Estimated by a model fitted to DFT

ML-estimated r²SCAN+rVV10 run on Pbcn W₂C(010)/Pm3̄n Mo₃Ga(110) interface finished: work of separation = 5.82 J/m²